{"compound": "a-SiO2/a-HfO2 (oxide layer: 50% Pm + 50% Sm, 10.9×10¹⁴ cations/cm²)", "method": "ML-DFT (r2SCAN)", "remark": "a learned potential made the glass; this method failed a lab check; the HfO2 is largely crystalline", "shift in threshold voltage [V]": -0.530}